Estimated by a model fitted to DFT

formula & theory & work of separation (WoS) [J m⁻²] \\
\hline
Be(0001)/LaZn(100) interface & ML-estimated r2SCAN+rVV10 & 2.59 \\
Pt$_3$Si(110)/MnAl(001) interface & ML-estimated r2SCAN+rVV10 & 4.15 \\